Estimated by a model fitted to DFT

Fd-3m ZrMo2(111) on P63/mmc MoS2(0001)
functional: ML-estimated r2SCAN+rVV10
remark: this method failed a lab check: work of separation
work of separation: 2.3 J/m²

film of tetragonal Fe2B(101) on face-centered cubic Pt(111)
functional: ML-estimated r2SCAN+rVV10
work of separation: 4.47 J/m²

film of hexagonal PdTe(10-10) on marcasite-type NiSb2(110)
functional: ML-estimated r2SCAN+rVV10
work of separation: 1.25 J/m²

C2/c Cu6Sn5(100) on Pm-3m VTc(110)
functional: ML-estimated r2SCAN+rVV10
work of separation: 3.15 J/m²